Estimates from a network trained on simulations for real and hypothetical materials (not simulated directly).

nickel diantimonide (010) contact on gallium borate (10-11); ML-r2SCAN+rVV10 with HSE06 band edges (remark: this method failed a lab check); electron barrier 2.3 eV
tantalum ditelluride (20-1) contact on zinc orthostannate (001) [spinel (100)]; ML-r2SCAN+rVV10 with HSE06 band edges (remark: this method failed a lab check); electron barrier 1.1 eV
ZrPtGe(001) contact on cubic lanthanum oxide (110); ML-r2SCAN+rVV10 with HSE06 band edges (remark: this method failed a lab check); electron barrier 1.4 eV
niobium monoxide (100) contact on SrGa4O7(110); ML-r2SCAN+rVV10 with HSE06 band edges (remark: this method failed a lab check); electron barrier 0.3 eV
yttrium dihydride (111) contact on aluminum arsenide (110); ML-r2SCAN+rVV10 with HSE06 band edges (remark: this method failed a lab check); electron barrier 0.6 eV
P-3m1 PdTe2(0001) on P-3m1 Pd3P2S8(0001); ML-r2SCAN+rVV10 with HSE06 band edges (remark: this method failed a lab check); electron barrier 0.5 eV
I-4 Ni3P(110) on Pmc21 AlInN2(110) [wurtzite (10-10)]; ML-r2SCAN+rVV10 with HSE06 band edges (remark: this method failed a lab check); electron barrier 0.6 eV
Fd-3m YPt2(110) on P-6m2 InSe(0001); ML-r2SCAN+rVV10 with HSE06 band edges (remark: this method failed a lab check); electron barrier 0.4 eV
Im-3m Fe(110) on Pnma SrTa2O6(100); ML-r2SCAN+rVV10 with HSE06 band edges (remark: this method failed a lab check); electron barrier 0.3 eV
molybdenum disilicide (001) contact on KErTe2(0001); ML-r2SCAN+rVV10 with HSE06 band edges (remark: this method failed a lab check; 4f levels left out); electron barrier 2.0 eV
niobium diantimonide (001) contact on praseodymium oxyselenide (0001); ML-r2SCAN+rVV10 with HSE06 band edges (remark: this method failed a lab check; 4f levels left out); electron barrier 0.8 eV
niobium monoboride (001) contact on calcium molybdate (001); ML-r2SCAN+rVV10 with HSE06 band edges (remark: this method failed a lab check); electron barrier 0.5 eV
iridium(110) contact on arsenic telluride (001); ML-r2SCAN+rVV10 with HSE06 band edges (remark: this method failed a lab check); electron barrier 0.2 eV
molybdenum disilicide (101) contact on copper aluminum disulfide (101); ML-r2SCAN+rVV10 with HSE06 band edges (remark: this method failed a lab check); electron barrier 1.6 eV
titanium trialuminide (112) contact on La3TaO7(001); ML-r2SCAN+rVV10 with HSE06 band edges (remark: this method failed a lab check); electron barrier 1.3 eV
C2 Ni5Ge3(001) on R-3m Bi2Te3(0001); ML-r2SCAN+rVV10 with HSE06 band edges (remark: this method failed a lab check); electron barrier -0.6 eV
FeCo(110) contact on silver aluminum telluride (110); ML-r2SCAN+rVV10 with HSE06 band edges (remark: this method failed a lab check); electron barrier 0.8 eV
Ta3Al2C(110) contact on lithium bromide (100); ML-r2SCAN+rVV10 with HSE06 band edges (remark: this method failed a lab check); electron barrier 2.6 eV
vanadium aluminum carbide (0001) contact on indium germanate (010); ML-r2SCAN+rVV10 with HSE06 band edges (remark: this method failed a lab check); electron barrier -0.1 eV
nickel arsenide (10-11) contact on Sr3Sn2O7(100); ML-r2SCAN+rVV10 with HSE06 band edges (remark: this method failed a lab check); electron barrier 0.8 eV
NbIr(100) contact on indium monoselenide (0001) (P63/mmc); ML-r2SCAN+rVV10 with HSE06 band edges (remark: this method failed a lab check); electron barrier 0.7 eV
chromium(110) contact on BaAu2O4(100); ML-r2SCAN+rVV10 with HSE06 band edges (remark: this method failed a lab check); electron barrier 1.2 eV
TiAlN2(110) [rock salt (100)] contact on barium bismuthate (010); ML-r2SCAN+rVV10 with HSE06 band edges (remark: this method failed a lab check); electron barrier -0.2 eV
magnesium(0001) contact on scandium vanadate (101); ML-r2SCAN+rVV10 with HSE06 band edges (remark: this method failed a lab check); electron barrier 0.3 eV